ML-r2SCAN+rVV10 gives Au3SbNb (R3m) a resistivity times mean free path along best axis of 14.0 ×10⁻¹⁶ Ω m².

ML-DFT-r2SCAN predicts that Hf3IrCu2 (Cmmm) has a cohesive energy of 6.14 eV/atom.

ML-DFT-HSE06 gives SrAg2GeS4 (I222) a refractive index of 2.38.

ML-r2SCAN+rVV10 predicts that Mo2Ru2N (P63/mmc) has a widest phonon gap of 154 cm-1.